# Neural-network predictions

We ran ML-r2SCAN with hybrid band edges on amorphous Al2Mg2O5 on InGaSb2 (remark: a learned potential made the glass; this method failed a lab check) and found that its electron barrier is 2.8 eV.
We ran ML-r2SCAN with hybrid band edges on an a-HfGeO$_4$/InGaAs$_2$ stack (remark: a learned potential made the glass; this method failed a lab check) and found that its electron barrier is 2.4 eV.
When an a-Al$_{0.7}$Ga$_{0.3}$O$_{1.29}$N$_{0.14}$/GaN stack is calculated with ML-r2SCAN with hybrid band edges (remark: a learned potential made the glass; this method failed a lab check), the electron barrier is 1.6 eV.
When an a-Sm$_2$O$_3$/Ge stack is calculated with ML-r2SCAN with hybrid band edges (remark: a learned potential made the glass; this method failed a lab check; 4f levels left out), the electron barrier is 2.3 eV.
We ran ML-r2SCAN with hybrid band edges on an a-InTaO$_4$/4H-SiC stack (remark: a learned potential made the glass; this method failed a lab check) and found that its electron barrier is -0.6 eV.
We ran ML-r2SCAN with hybrid band edges on amorphous Mg2Nd2O5 on GaN (remark: a learned potential made the glass; this method failed a lab check; 4f levels left out) and found that its electron barrier is 1.3 eV.
We ran ML-r2SCAN with hybrid band edges on an a-Mg$_{0.8}$Al$_{0.2}$O$_{1.1}$/monolayer MoS$_2$ stack (remark: a learned potential made the glass; this method failed a lab check) and found that its electron barrier is 3.0 eV.
When an a-Ba$_2$Tb$_2$O$_5$/monolayer WS$_2$ stack is calculated with ML-r2SCAN with hybrid band edges (remark: a learned potential made the glass; this method failed a lab check; 4f levels left out), the electron barrier is 2.9 eV.
We ran ML-r2SCAN with hybrid band edges on an a-Al$_{0.5}$Y$_{0.5}$O$_{1.29}$N$_{0.14}$/GaN stack (remark: a learned potential made the glass; this method failed a lab check) and found that its electron barrier is 1.8 eV.
When an a-Ba$_{0.9}$Lu$_{0.1}$O$_{1.05}$/4H-SiC stack is calculated with ML-r2SCAN with hybrid band edges (remark: a learned potential made the glass; this method failed a lab check), the electron barrier is -0.5 eV.
We ran ML-r2SCAN with hybrid band edges on an a-Sr$_{0.6}$Si$_{0.4}$O$_{1.02}$N$_{0.25}$/monolayer WS$_2$ stack (remark: a learned potential made the glass; this method failed a lab check) and found that its electron barrier is 2.8 eV.
When amorphous Sc2Ba2O5 on 4H-SiC is calculated with ML-r2SCAN with hybrid band edges (remark: a learned potential made the glass; this method failed a lab check), the electron barrier is 0.2 eV.
We ran ML-r2SCAN with hybrid band edges on an a-Y$_{0.8}$Lu$_{0.2}$O$_{1.5}$/Si$_3$Ge stack (remark: a learned potential made the glass; this method failed a lab check) and found that its electron barrier is 1.9 eV.
When an a-TaScO$_4$/GaN stack is calculated with ML-r2SCAN with hybrid band edges (remark: a learned potential made the glass; this method failed a lab check), the electron barrier is 1.6 eV.
We ran ML-r2SCAN with hybrid band edges on amorphous Zn0.9Ti0.1O1.1 on 4H-SiC (remark: a learned potential made the glass; this method failed a lab check) and found that its electron barrier is -1.6 eV.
We ran ML-r2SCAN with hybrid band edges on an a-Ge$_{0.7}$Zr$_{0.3}$O$_2$/Ge$_7$Sn stack (remark: a learned potential made the glass; this method failed a lab check) and found that its electron barrier is 2.2 eV.